ML-HSE06 predicts that a N_Se center in monoclinic Ge1 Ir1 Se1 (space group P2_1) (remark: further charges may be stable) has an acceptor ionization energy (0/1-) of 0.35 eV.

an ML model of a dielectric-dependent hybrid + spin-orbit coupling predicts that the junction between Ba0.5Ca0.5Sn0.75Ti0.25O3 and AgNbO3 grown on Ba0.5Ca0.5Sn0.75Ti0.25O3(001) (remark: this method failed a lab check) has a conduction band offset E_c(second layer) − E_c(first layer) of -1.53 eV.

ML-r²SCAN with HSE06 band edges gives a V_Sc center in orthorhombic scandium niobium oxide (ScNbO4) (space group Pbcn) (in the growth regime where the defect forms most readily) (remark: further charges may be stable) a formation energy with the Fermi level at midgap of 2.07 eV.

ML-r2SCAN gives tetragonal ScZr9In2 intermetallic (space group P4/mmm) a ρ(300 K) of 80 uOhm cm.

ML-r2SCAN gives monoclinic magnesium gallium hydride (Mg6Ga2H) (space group C2/m) a compression modulus of 47.5 GPa.

an ML model of the study of adsorption in HSE06+D4 (starting from r²SCAN's structures) gives the (01-18) surface of Ti4H3Ca (space group R-3m) a hydrogen adsorption energy E_ads at the HSE06-D4 level of -1.23 eV.

ML-HSE06 gives a Ni_V center in orthorhombic O5 Rb1 Sn1 V1 (space group Pmmm) (remark: further charges may be stable) a charge-state transition level (1+/0) referenced to the VBM of 1.16 eV.

an ML model of the study of a defect (r²SCAN, against HSE06's band edges) predicts that a H_i center in cubic indium iron oxide (In3FeO6) (space group Ia-3) (remark: further charges may be stable) has an energy of formation of the defect with the Fermi energy at the gap centre, in the growth limit that favours it of -0.05 eV.

ML-r2SCAN gives the (213) surface of ErZr2Nb9 (space group I41/a) a surface energy of 1.96 J/m2.

ML-r²SCAN+rVV10 predicts that B10H16Ag2I4O4 (space group P21/c) has a compression modulus of 10.9 GPa.

ML-r²SCAN+U gives monoclinic Ca2 Cu2 K1 O12 V3 (space group C2/c) a predicted energy band gap of 2.11 eV.

an ML model of a dielectric-dependent hybrid + spin-orbit coupling gives β-Al1.5In0.25Ga0.25O3/β-Al1.25In0.25Ga0.5O3 on β-Ga2O3(001) (remark: this method failed a lab check) a valence band offset E_v(first layer) − E_v(second layer) of -0.08 eV.

ML-r²SCAN+rVV10 predicts that P6/mmm TiB2(10-11) on P-3m1 HfS2(0001) (remark: this method failed a lab check) has a work of separation W_sep of 0.76 J/m2.

ML-r²SCAN+rVV10 gives cubic cesium palladium oxide (Cs3PdO2) (space group Pm-3m) a compression modulus of 29.5 GPa.

ML-HSE06 + spin-orbit coupling predicts that the junction between In0.8125Ga0.1875As0.6875P0.3125 and InxGa1−xAs (x = 0.25) grown on InP(110) (remark: this method failed a lab check) has a conduction band offset E_c(second layer) − E_c(first layer) of -0.10 eV.

ML-r2SCAN predicts that amorphous Fe89Nb7Al4 (remark: a learned potential made the glass) has a density ρ of 7.59 g cm⁻³.